{"compound": "Au₈Sr₃Ge₃", "space_group": "Pnnm, #58", "method": "ML-r2SCAN", "predicted Eg [eV]": 0.00}
{"compound": "PtCo₂Nb", "space_group": "P4/mmm, #123", "method": "ML-r2SCAN", "predicted Eg [eV]": 0.00}
{"compound": "O₅NS₄", "space_group": "I4/m, #87", "method": "ML-r2SCAN", "predicted Eg [eV]": 0.03}
{"compound": "CdCeI₆", "space_group": "P3̄1m, #162", "method": "ML-r2SCAN+rVV10", "predicted Eg [eV]": 0.78}
{"compound": "YbRh3Ge2", "space_group": "Imma", "method": "ML-r2SCAN", "predicted Eg [eV]": 0.00}
{"compound": "Au₄Re₄GaAl₂Ti₅", "space_group": "R3m, #160", "method": "ML-r2SCAN", "predicted Eg [eV]": 0.00}
{"compound": "Ta4Mn5Be", "space_group": "P4/mmm", "method": "ML-r2SCAN", "predicted Eg [eV]": 0.00}
{"compound": "Ti₆Al₄Na₂KN₁₃", "space_group": "P3̄m1, #164", "method": "ML-r2SCAN", "predicted Eg [eV]": 0.49}